Values estimated by a neural network for known or invented materials (not calculations).

Calculations on GaPt5Si (#123) with ML-DFT (r2SCAN) yield a bulk modulus of 234 GPa.

With ML-r2SCAN+rVV10, we obtain for La3IrTe2 (#230) a bulk modulus of 58 GPa.

With ML-DFT (r2SCAN), we obtain for La6NiTe2 (#189) a bulk modulus of 46 GPa.

Calculations on TiCrNiPt3W8 (#6) with ML-DFT (PBEsol) yield a bulk modulus of 298 GPa.